Neural-network predictions for known or invented materials (not calculations):

Calculations on RbAlP2Se6S (space group C2) with ML-HSE yield an estimated Eg (direct) of 2.6 eV.
Calculations on Li2BeSiTeSe3 (space group P1) with ML-r²SCAN yield an estimated Eg (direct) of 2.7 eV.
With ML-HSE, we obtain for PbAsN3 (space group P21) an estimated Eg (direct) of 2.9 eV.
Calculations on Ba4Na6Te6Se3 (space group I41md) with ML-HSE yield an estimated Eg (direct) of 1.2 eV.
With ML-r²SCAN+rVV10, we obtain for TlSr2Br5 (space group I4/mcm) an estimated Eg (direct) of 4.2 eV.
With ML-HSE, we obtain for Li3ReH8 (space group I-42m) an estimated Eg (direct) of 4.0 eV.
With ML-HSE, we obtain for ZnAl6SiP8 (space group P-1) an estimated Eg (direct) of 2.4 eV.
Calculations on Mg5InAgS10 (space group Immm) with ML-HSE yield an estimated Eg (direct) of 1.4 eV.
With ML-HSE, we obtain for Sb2O2ClBr3 (space group P3m1) an estimated Eg (direct) of 2.4 eV.
Calculations on Cs2LiOsO6 (space group P-421m) with ML-HSE yield an estimated Eg (direct) of 2.0 eV.
Calculations on C18H10FeN4 (space group P-1) with ML-r²SCAN+rVV10 yield an estimated Eg (direct) of 1.6 eV.
Calculations on SrZn2Be2Te5 (space group I-42d) with ML-r²SCAN+rVV10 yield an estimated Eg (direct) of 1.9 eV.
Calculations on MgCdBe2Se4 (space group Pc) with ML-r²SCAN yield an estimated Eg (direct) of 3.0 eV.
With ML-r²SCAN+rVV10, we obtain for Ge18H10BrFNNiS10 (space group P1) an estimated Eg (direct) of 0.7 eV.
With ML-HSE, we obtain for K2PbHfS4 (space group C2/c) an estimated Eg (direct) of 2.5 eV.
Calculations on NiIn2TiO6 (space group R-3) with ML-r²SCAN+U yield an estimated Eg (direct) of 3.0 eV.
With ML-HSE, we obtain for In2Mn3O8 (space group C2/m) an estimated Eg (direct) of 2.3 eV.
With ML-r²SCAN+rVV10, we obtain for Li4BaBi2 (space group R-3m) an estimated Eg (direct) of 1.2 eV.
Calculations on Ni2W3O11 (space group P-1) with ML-r²SCAN+U+rVV10 yield an estimated Eg (direct) of 2.9 eV.
With ML-r²SCAN+rVV10, we obtain for Lu(GeH4)4 (space group P42/nmc) an estimated Eg (direct) of 3.1 eV.
With ML-GW (G0W0 from r²SCAN), we obtain for AgIn3P2Te2 (space group P-4m2) an estimated Eg (direct) of 0.7 eV.
Calculations on YGaTe3 (space group C2/m) with ML-HSE yield an estimated Eg (direct) of 1.0 eV.
With ML-r²SCAN+rVV10, we obtain for Cs2Ge3As2WS5 (space group I-4m2) an estimated Eg (direct) of 1.2 eV.
Calculations on RbCrSnS4 (space group Pm) with ML-r²SCAN yield an estimated Eg (direct) of 1.8 eV.